Estimated by a model fitted to DFT

4H-SiC, interstitial sodium beside a lithium atom occupying a carbon site by ML-HSE06 (remark: shallow levels aren't counted) → ε(+2/+1) − E_V 0.53 eV
monoclinic ZrO2 (P21/c), complex of a W atom occupying a Zr site and a H_i interstitial by ML-HSE06 (remark: shallow levels aren't counted) → -2/-3 ionization level above the VBM 5.14 eV
fluorite CeO2, Nb on the Ce sublattice with the N interstitial as its nearest neighbour by surrogate HSE06 (remark: shallow levels aren't counted) → location of ε(+6/+4) above the valence band edge 0.76 eV
corundum (Al2O3), interstitial Cr next to interstitial Ni by ML-HSE06 (remark: shallow levels aren't counted) → +2/+1 charge-state transition energy above the VBM 3.87 eV
bulk 2H-MoS2, tantalum atom occupying a molybdenum site beside niobium at a molybdenum site by ML-HSE06 (remark: shallow levels aren't counted) → location of ε(-1/-2) above the valence band edge 0.36 eV
wurtzite GaN (P63mc), sodium atom occupying a gallium site paired with interstitial lithium by ML-HSE06 (remark: shallow levels aren't counted) → ε(+1/0) − E_V 0.21 eV
monoclinic HfO2 (P21/c), 1NN complex of the Cu_i defect with substitutional Cu on the Hf site by surrogate HSE06 (remark: shallow levels aren't counted) → ε(-2/-4) above the valence band maximum 5.58 eV
wurtzite AlN (P63mc), Ta atom occupying an Al site beside Ca at an Al site by surrogate HSE06 (remark: shallow levels aren't counted) → position of the 0/-1 level above the VBM 4.88 eV
β-Si3N4, nearest-neighbor pair of Ti on the Si site and Se substituting for N by ML-HSE06 (remark: shallow levels aren't counted) → ε(0/-1) above the valence band maximum 4.46 eV
α-quartz SiO2, complex of a S atom occupying an O site and a Fe atom at an interstitial site by ML-predicted HSE06 (remark: shallow levels aren't counted) → +2/+1 charge-state transition energy above the VBM 1.7 eV
HfZrO4 (Pc), nearest-neighbor pair of a Cr interstitial and K substituting for Hf, an ordered alloy by surrogate HSE06 (remark: shallow levels aren't counted) → ε(0/-1) referenced to the valence band edge 2.77 eV
zinc-blende GaAs, nearest-neighbour pair of one Ga atom in place of a host As atom and the Zr_Ga substitutional defect by ML-predicted HSE06 (remark: shallow levels aren't counted) → +1/0 ionization level above the VBM 0.17 eV